Estimated by a model fitted to DFT

P63/mmc Ti(0001) on P63/mmc Pr(0001) / ML-predicted r2SCAN+rVV10 / work per unit area to separate the interface into two free surfaces 2.8 J m-2
Mo<sub>2</sub>C(110)/Sb(0001) interface / ML-predicted r2SCAN+rVV10 (remark: this method has passed no lab check, and failed one on pairs that react) / reversible work per unit area to separate the interface into two free surfaces 2.2 J m-2
hexagonal Hf<sub>5</sub>Si<sub>3</sub>(0001) covered by hexagonal Zr<sub>5</sub>Si<sub>3</sub>(0001) / ML-predicted r2SCAN+rVV10 / work per unit area to separate the interface into two free surfaces 4.7 J m-2
Pm-3m CoAl(100) on Fdd2 Au2O3(110) / ML-predicted r2SCAN+rVV10 (remark: this method failed a lab check: work of separation) / work per unit area to separate the interface into two free surfaces 5.5 J m-2
orthorhombic Sr<sub>3</sub>As<sub>4</sub>(110) covered by tetragonal CdGeAs<sub>2</sub>(100) / ML-predicted r2SCAN+rVV10 / work per unit area to separate the interface into two free surfaces 1 J m-2
orthorhombic SrH<sub>2</sub>(100) covered by cubic Nb<sub>3</sub>Pt(110) / ML-predicted r2SCAN+rVV10 (remark: this method failed a lab check: work of separation) / work per unit area to separate the interface into two free surfaces 2.1 J m-2
orthorhombic Sr<sub>2</sub>SnS<sub>4</sub>(100) covered by rhombohedral BiAlO<sub>3</sub>(11-20) / ML-predicted r2SCAN+rVV10 / work per unit area to separate the interface into two free surfaces 0.8 J m-2
Fm-3m HoTe(100) on P4/nmm AgLaOS(102) / ML-predicted r2SCAN+rVV10 (remark: this method failed a lab check: work of separation) / work per unit area to separate the interface into two free surfaces 1 J m-2
cubic PbTe(100) covered by trigonal HfS<sub>2</sub>(0001) / ML-predicted r2SCAN+rVV10 / work per unit area to separate the interface into two free surfaces 0.3 J m-2
tetragonal MnF<sub>2</sub>(101) covered by cubic ZrIr<sub>3</sub>(111) / ML-predicted r2SCAN+rVV10 (remark: this method failed a lab check: work of separation) / work per unit area to separate the interface into two free surfaces 1.6 J m-2
yellow TlI(010) covered by cubic ZrO<sub>2</sub>(110) / ML-predicted r2SCAN+rVV10 / work per unit area to separate the interface into two free surfaces 0.6 J m-2
Pm-3m HfRu(111) on Pm-3m MgPd(110) / ML-predicted r2SCAN+rVV10 / work per unit area to separate the interface into two free surfaces 3.1 J m-2
stannite-type Cu<sub>2</sub>CdSnTe<sub>4</sub>(101) covered by tetragonal Cs<sub>2</sub>HgO<sub>2</sub>(001) / ML-predicted r2SCAN+rVV10 / work per unit area to separate the interface into two free surfaces 0.3 J m-2
Fm-3m PaN(111) on R-3m NaRhO2(10-14) / ML-predicted r2SCAN+rVV10 (remark: this method failed a lab check: work of separation) / work per unit area to separate the interface into two free surfaces 5.7 J m-2
Ta<sub>2</sub>C(0001)/Ga(010) interface / ML-predicted r2SCAN+rVV10 (remark: this method has passed no lab check, and failed one on pairs that react) / reversible work per unit area to separate the interface into two free surfaces 3.9 J m-2
hexagonal TaB<sub>2</sub>(0001) covered by hexagonal NbB<sub>2</sub>(10-11) / ML-predicted r2SCAN+rVV10 / work per unit area to separate the interface into two free surfaces 4.6 J m-2